Estimates, from a fitted model

For each compound: ML-estimated band gap [eV]; ML-estimated polycrystalline bulk modulus [gigapascals]; ML-estimated heat of formation [eV/at.]; ML-estimated modulus of elasticity [GPa]; ML-estimated melting temperature [kelvin]
Mn4.5Fe0.5O8 is 1.55 170 -1.98 160 1646
K₀.₂₅Rb₀.₇₅SnAsS₅ is 2.22 19 -0.61 29 825
Dy₂Cu₂O₅ is 2.22 120 -2.53 140 1975
Al₀.₆B₀.₄N is 5.91 230 -1.41 370 1931
Rb₃CeBr₆ is 3.10 14 -2.12 17 942
Na₆Ge₂Te₇ is 1.28 18 -0.70 19 831
Pb₀.₉₃Ge₀.₀₇Se is 0.23 51 -0.48 66 1267
SrAlBO₃F₂ is 7.76 80 -3.50 120 1429
MnZn(IrO₂)₄ is 1.88 210 -1.14 160 1758
W₀.₉₉Re₀.₀₁Se₂ is 1.55 51 -0.64 90 1659
BiGaZn₂O₅ is 2.79 100 -1.71 110 1366
Sr₂Ta₂V₂MoO₁₄ is 2.47 80 -2.83 110 1626
TlCl3 is 3.41 13 -0.82 16 437
K2Y2AlP9O28 is 7.69 52 -2.82 77 1245
BaMnSO is 2.33 58 -2.17 70 1634
CdSe0.17S0.83 is 2.22 59 -0.77 48 1593
Ba2LuTa2BO10 is 4.25 120 -3.31 150 1956
Cs(SnTe₂)₂ is 0.91 14 -0.49 20 777
SrIn₂Se₄ is 2.38 33 -1.14 45 1246
In₀.₀₃Sn₀.₉₇O₂ is 3.88 210 -1.99 250 2109
Bi₂Te₀.₂₆Se₂.₇₄ is 0.35 41 -0.28 51 960
RbBr0.99Cl0.01 is 7.10 14 -2.04 17 951
hexagonal ClHg₃SbSe₄ (P6₃mc) is 2.04 28 -0.36 33 789
TbVSe₂S₈ is 1.34 21 -0.75 30 818
MoS₀.₆₁O₁.₃₉ is 1.75 150 -1.71 200 1678
K1.99Li0.01O2 is 3.22 36 -1.29 36 918
Cs₂ZnSi₃Te₈ is 1.71 16 -0.55 22 880
Be3Tl3Sb2As3 is 0.44 52 -0.05 68 887
orthorhombic Ag₃ScS₃ (Pnma) is 1.49 64 -0.83 52 1212
RbCu₂F₃ is 3.71 27 -1.86 31 746
InCuSiSe₄ is 1.95 43 -0.56 54 1158
CdFeSiS₄ is 2.07 52 -0.76 60 1332